Learned estimates of DFT results:

We ran ML-DFT-r2SCAN on the (120) surface of LiCu2PO4 (space group Pmn21) and found that its surface energy is 0.45 J/m².
We ran ML-DFT-HSE06 on Rb3V4OCl6F7 (space group P1, No. 1) and found that its electronic permittivity is 2.69.
We ran ML-DFT-r2SCAN on a-SiZrTiBOx (Si:Zr:Ti:B = 55:26:12:7) (remark: a learned potential made the glass) and found that its static dielectric constant is 7.8.
When SrInBiO4 (space group Imma) is calculated with ML-r2SCAN+U, the shear modulus is 23.3 GPa.
We ran ML-r2SCAN+U on Mo4OF11 (space group P2, No. 3) and found that its hole mass is 11.7 m_e.
We ran ML-HSE06 + SOC on an In0.1875Ga0.8125As0.625Sb0.375/Al0.375Ga0.625As0.5625P0.4375 heterostructure on GaAs(001) (remark: this method failed a lab check) and found that its electron barrier from the first layer into the second is 0.23 eV.
We ran ML-DFT-r2SCAN on a-Si-La-O-N (cation ratio Si:La = 92:8, N/(N+O) = 0.25) (remark: a learned potential made the glass) and found that its formation energy is -2.43 eV/atom.
We ran ML-DFT-r2SCAN on a (111)-oriented surface of YNb3AlP3Pt3 (space group Amm2, No. 38) and found that its surface energy is 1.63 J/m².